Estimates from a network trained on simulations for real and hypothetical materials (not first-principles results).

With ML-r2SCAN+rVV10, we obtain for Y12Sn5S28 (P1) an isotropic average of the lattice thermal conductivity tensor at 300 K without isotopic disorder (phonon Boltzmann equation, r2SCAN meta-GGA) of 1.1 W/m-K.
With ML-DFT-HSE06, we obtain for amorphous SiAlOxNy (Si:Al = 81:19, O:N = 63:37) (remark: a learned potential made the glass) a predicted bandgap energy with band tails included of 4.7 eV.
With ML-r2SCAN+rVV10 with HSE06 band edges, we obtain for a Pd(111)/polar orthorhombic hafnia-type HfO2(100) stack a Schottky barrier to the conduction band of 2.5 eV.
With ML-DFT-r2SCAN, we obtain for crystalline Zr3LaC4 on top of HfO2 (remark: a learned potential made the glass; this method failed a lab check) an effective gate work function φm,eff of 3.4 eV.
With ML-r2SCAN+rVV10, we obtain for the (001) face of CsSnTeS2 (P-1, #2) an ionization potential of 4.5 eV.
Calculations on a solid solution of silicon in cobalt at a temperature of 450 K with ML-DFT-r2SCAN yield a segregation free energy at grain boundaries (ΔF_seg) of -0.3 eV.
With ML-DFT-r2SCAN, we obtain for HfIr3C4 (P63/m) a predicted energy band gap of 0.0 eV.
With ML-DFT-r2SCAN, we obtain for the (20-1) surface of Ba2CaTaO6 (C2/m) a ΔE_CO* (r2SCAN) of -1.5 eV.
Calculations on Zr7N10O4 (P4/mmm) with ML-DFT-PBEsol yield an electrical resistivity at 300 K of 40 μΩ-cm.
With ML-DFT-r2SCAN, we obtain for a single Sc ↔ V site swap in Sc2VN3 (P-3m1, #164) (charge: 0) a swap energy ΔE_swap for two nearby atoms of 0.2 eV.
With ML-DFT-HSE06, we obtain for the (10-10) face of KRb2Nd3Zn3S9 (P-3, #147) (from the bulk band edges) (remark: 4f levels left out) an ionization potential of 5.2 eV.
With ML-DFT-r2SCAN, we obtain for Y6Co2Ir3PtO18 (P-1, #2) a bulk modulus of 182 GPa.